formula & functional & remark & work of separation [J m-2] \\
\hline
Zn(0001)/scheelite-structured HfGeO$_{4}$(001) stack & ML-r2SCAN+rVV10 & this method failed a lab check & 0.46 \\